Machine-learning estimates, not calculations

At the surrogate HSE06 level, a C atom occupying a Si site paired with substitutional Sb on the Si sublattice in beta-Si3N4 (P63/m) shows a binding energy (attraction positive) for C_Si(-2) + Sb_Si(-1) → C_Si–Sb_Si(-3) of 0.95 eV.
At the estimated HSE06 level, substitutional N on the O site paired with Cd substituting for Ge at nearest-neighbour distance in quartz-type GeO2 shows a stabilization energy of the pair in Cd_Ge(0) + N_O(+1) → Cd_Ge–N_O(+1) of 3.16 eV.
At the surrogate HSE06 level, a Cu atom at an interstitial site paired with an extra, interstitial Ni atom in β-Ga2O3 shows a complex binding energy with E_F at mid-gap of -0.46 eV.
At the surrogate HSE06 level, a single Be interstitial directly beside the Cu interstitial in monoclinic HfO2 shows an energy released by the reaction Be_i(0) + Cu_i(+1) → Be_i–Cu_i(+1) of 0.6 eV.
At the ML-HSE06 level, B on In's site next to Be on Zn's site in crystalline InGaZnO4, with Ga and Zn ordered in rows shows a binding energy for B_In(0) + Be_Zn(0) → B_In–Be_Zn(0) of 0.06 eV.
At the surrogate HSE06 level, lithium in place of one aluminum atom next to interstitial nitrogen in 2H-AlN shows a complex binding energy with E_F at mid-gap of 1.74 eV.
At the surrogate HSE06 level, one In atom in place of a host Zr atom immediately neighbouring a single La atom replacing Zr in HfZrO4 (Pc) (an ordered alloy) shows a binding energy of the -2 complex of -0.1 eV.
According to surrogate HSE06, the nearest-neighbour configuration of the Be_i defect and the V_N defect in wurtzite GaN has a fixed-charge binding energy (q = +1) of 2.68 eV.
According to estimated HSE06, a C_O substitution next to Sb at a Si site in alpha-quartz SiO2 has a binding energy evaluated at the valence band's top of -0.22 eV.
According to ML-predicted HSE06, Pd on Si's site next to interstitial vanadium (V, which isn't a vacancy) in diamond cubic Si (Fd-3m) has a pairing energy (energy cost of separating the pair) for Pd$_{Si}^{×}$ + vanadium$_{i}^{••}$ -> (Pd$_{Si}$–vanadium$_{i}$)$^{••}$ of 0.86 eV.
At the surrogate HSE06 level, a complex of La on the B site and substitutional Y on the B sublattice in bulk hexagonal BN shows a binding energy at E_F = mid-gap of 0.75 eV.
According to ML-predicted HSE06, substitutional silver on the zirconium sublattice next to substitutional iron on the zirconium sublattice in monoclinic ZrO2 (P21/c) has a stabilization energy of the pair in Ag_Zr(-3) + Fe_Zr(-2) → Ag_Zr–Fe_Zr(-5) of -0.89 eV.
At the ML-predicted HSE06 level, a nearest-neighbor pair of O substituting for As and an Ag atom occupying a Ga site in ZB GaAs shows a binding energy (positive if they attract) (Fermi level at mid-gap) of 1.51 eV.
At the ML-HSE06 level, tantalum in place of one zinc atom next to a hydrogen interstitial in wurtzite ZnO (P63mc) shows a binding energy in the neutral charge state of -0.3 eV.
At the ML-HSE06 level, the 1NN complex of C substituting for In with N on the O sublattice in bixbyite In2O3 shows a pair binding energy at total charge +4 of 2.02 eV.
At the ML-HSE06 level, the Fe_Al substitutional defect immediately neighbouring the Be_Al substitutional defect in α-Al2O3 (R-3c) shows a binding energy (positive if they attract) (Be_Al(+1) + Fe_Al(+1) → Be_Al–Fe_Al(+2)) of 0.25 eV.